Surrogate-model predictions for materials that may not exist.

When rhombohedral CoF$_{6}$Zr(0001) in R-3 (from the bulk band edges) is calculated with ML-HSE, the ionization potential is 8.94 eV.
We ran ML-r²SCAN on the (111) surface of Ba2ScTaO6 in Fm-3m (from the bulk band edges) and found that its ionization potential is 3.40 eV.
When monoclinic Cu$_{2}$GdO$_{4}$(110) in C2/c (from the bulk band edges) is calculated with ML-HSE, the ionization potential is 6.28 eV.
We ran ML-r²SCAN on the (110) surface of Al2Si3GeS4I6 in P-1 (from the bulk band edges) and found that its ionization potential is 5.98 eV.
We ran ML-r²SCAN on the (0001) surface of YOF in R-3m (from the bulk band edges) and found that its ionization potential is 6.79 eV.
When the (20-1) surface of Li10GaBO8 in Cm (from the bulk band edges) is calculated with ML-r²SCAN, the ionization potential is 4.80 eV.
When the (011) surface of Cs2UTeO7 in Ama2 (from the bulk band edges) is calculated with ML-HSE, the ionization potential is 6.11 eV.
We ran ML-HSE on rhombohedral FKO$_{6}$Te$_{3}$(02-21) in R-3 (from the bulk band edges) and found that its ionization potential is 6.90 eV.
We ran ML-HSE on trigonal HgNi$_{3}$O$_{4}$(10-12) in P-3m1 (from the bulk band edges) and found that its ionization potential is 5.75 eV.
When the (001) surface of Cd3BeTe4 in I-42m (from the bulk band edges) is calculated with ML-HSE, the ionization potential is 5.39 eV.
When the (10-2) surface of MgCdSi2As4 in Pc (from the bulk band edges) is calculated with ML-r2SCAN+rVV10, the ionization potential is 5.21 eV.
We ran ML-HSE on monoclinic C$_{12}$H$_{14}$FeN$_{4}$O$_{6}$(40-1) in C2 (from the bulk band edges) and found that its ionization potential is 5.00 eV.
We ran ML-r2SCAN+rVV10 on the (001) surface of La6IrI10 in P-1 (from the bulk band edges) and found that its ionization potential is 3.97 eV.
When cubic CsF$_{10}$Sm$_{3}$(111) in Fm-3m (from the bulk band edges) is calculated with ML-r²SCAN (remark: 4f levels left out), the ionization potential is 8.64 eV.
We ran ML-r2SCAN+rVV10 on triclinic AlI$_{6}$La(010) in P-1 (from the bulk band edges) and found that its ionization potential is 6.61 eV.
When tetragonal F$_{4}$FeMg(100) in I4$_{1}$22 (from the bulk band edges) is calculated with ML-r2SCAN+U, the ionization potential is 6.16 eV.
We ran ML-r²SCAN on the (100) surface of MnP4 in P-1 (from the bulk band edges) and found that its ionization potential is 5.37 eV.
When trigonal Ge$_{4}$O$_{7}$Rb$_{2}$(01-11) in P-3m1 (from the bulk band edges) is calculated with ML-r²SCAN, the ionization potential is 5.06 eV.
When the (010) surface of Mg2TaNi3Sb3 in Cc (from the bulk band edges) is calculated with ML-HSE, the ionization potential is 4.33 eV.
We ran ML-HSE on orthorhombic AlAs$_{3}$Sr$_{3}$(021) in Cmce (from the bulk band edges) and found that its ionization potential is 3.32 eV.
When orthorhombic BaCdMgSb$_{2}$(110) in Pnma (from the bulk band edges) is calculated with ML-HSE, the ionization potential is 3.90 eV.
We ran ML-HSE on monoclinic B$_{4}$EuGa$_{3}$O$_{12}$(110) in C2 (from the bulk band edges) and found that its ionization potential is 8.53 eV.
We ran ML-r²SCAN on cubic Al$_{2}$CdO$_{4}$(110) in Fd-3m (from the bulk band edges) and found that its ionization potential is 6.39 eV.
We ran ML-r²SCAN on cubic H$_{2}$Se(331) in Fm-3m (from the bulk band edges) and found that its ionization potential is 5.93 eV.
We ran ML-HSE on the (001) surface of Se2H3KN3 in P21/c (from the bulk band edges) and found that its ionization potential is 5.57 eV.
When the (0001) surface of MgAl2Se4 in R-3m (from the bulk band edges) is calculated with ML-HSE, the ionization potential is 5.40 eV.
We ran ML-HSE on triclinic Cl$_{2}$H$_{2}$KNO$_{3}$Se$_{6}$(100) in P-1 (from the bulk band edges) and found that its ionization potential is 6.33 eV.
We ran ML-HSE on the (010) surface of AlI3Cl6 in P-1 (from the bulk band edges) and found that its ionization potential is 7.21 eV.
When monoclinic ordered Ba$_{2.5}$Sr$_{0.5}$MgSi$_{2}$O$_{8}$(010) in P2 (from the bulk band edges) is calculated with ML-HSE, the ionization potential is 5.71 eV.
We ran ML-r²SCAN on tetragonal CaF$_{4}$Pd(100) in I4/mcm (from the bulk band edges) and found that its ionization potential is 6.94 eV.
When monoclinic Ba$_{3}$P$_{3}$Sn(110) in P2$_{1}$/c (from the bulk band edges) is calculated with ML-r2SCAN+rVV10, the ionization potential is 2.86 eV.
We ran ML-HSE on cubic As$_{4}$SnSr$_{4}$(100) in P-43n (from the bulk band edges) and found that its ionization potential is 3.70 eV.